formula	space group	theory	elastic constant C12 [GPa]
YTeSe	Cmcm	ML-r²SCAN+rVV10	23